ML estimates for materials that may not exist (not calculations)

Calculations on Ti4GeSi7 (I212121) with ML-r²SCAN yield an interband ε2 at 0.75 eV of 28.5.

With ML-r²SCAN, we obtain for La3Al2Pd (I4/mmm, no. 139) an interband ε2 at 0.75 eV of 42.2.

With ML-r²SCAN, we obtain for Th4AuC2Sb (P-6m2, no. 187) an interband ε2 at 0.75 eV of 40.2.

With ML-r²SCAN, we obtain for Ti9NiSb15TeAu4 (Cc) an interband ε2 at 0.75 eV of 36.1.

Calculations on Ca2PdPt3Ru4 (P-4m2, no. 115) with ML-r²SCAN yield an interband ε2 at 0.75 eV of 69.

Calculations on Sr5Ag2Ga (I4/mcm, no. 140) with ML-r²SCAN yield an interband ε2 at 0.75 eV of 43.9.

With ML-r²SCAN, we obtain for ScPd3Si (P4mm, no. 99) an interband ε2 at 0.75 eV of 38.6.

With ML-r²SCAN, we obtain for CaLa2Ag (Cmcm) an interband ε2 at 0.75 eV of 52.

Calculations on Tm4Al7Ni8Sn (I4/mmm, no. 139) with ML-r²SCAN yield an interband ε2 at 0.75 eV of 48.8.

Calculations on Ca2Nb2Ir3 (R-3m) with ML-r²SCAN yield an interband ε2 at 0.75 eV of 24.9.

Calculations on Mn2TaIn (P4/mmm, no. 123) with ML-r²SCAN yield an interband ε2 at 0.75 eV of 30.0.

With ML-r²SCAN, we obtain for Sr2Co3AuFe4 (P-4m2, no. 115) an interband ε2 at 0.75 eV of 34.1.

With ML-r²SCAN, we obtain for MgTa2Fe3 (P4/mmm, no. 123) an interband ε2 at 0.75 eV of 36.9.

With ML-r²SCAN, we obtain for ScFeB2Rh2 (P2_1/m, no. 11) an interband ε2 at 0.75 eV of 41.3.

Calculations on Ba2Zn4Ag3Sn (P-4m2, no. 115) with ML-r²SCAN yield an interband ε2 at 0.75 eV of 50.0.

Calculations on MgRu2FeC (P4/mmm, no. 123) with ML-r²SCAN yield an interband ε2 at 0.75 eV of 37.1.